Q: What does ML-r²SCAN give for La12SmGa3Ag6 (P21/m)?
A: The L* value is 82.

Task: estimate the ML-r²SCAN result for Nb2Rh3Zn2 (C2/m).
Answer: L* value 78

Task: estimate the ML-r²SCAN result for La2Ni5Al4 (Fmmm).
Answer: L* value 74

Q: What does ML-r²SCAN give for LaIr3Rh4 (P4/mmm)?
A: The L* value is 86.

Q: What does ML-r²SCAN give for TbY3Al9 (R32)?
A: The L* value is 82.

Task: estimate the ML-r²SCAN result for Sc2Mg2Ag2BiZn (P-4m2).
Answer: L* value 75

Q: What does ML-r²SCAN give for Ti3CSe (Cmcm)?
A: The L* value is 76.

Task: estimate the ML-r²SCAN result for Ca3Ni6IrB2 (P6_3/mmc).
Answer: L* value 78